Machine-learning estimates, not calculations

baddeleyite (zirconia), Mg_{Zr}–In_{Zr} center
functional: ML-predicted HSE
binding energy (positive if they attract) (In_Zr(+1) + Mg_Zr(+1) → In_Zr–Mg_Zr(+2)): 0.65 eV

hafnium oxide in Pca21, orthorhombic, Co_{i}–As_{O} center
functional: ML-estimated HSE
binding energy (positive if they attract) (As_O(+2) + Co_i(+2) → As_O–Co_i(+4)): 0.07 eV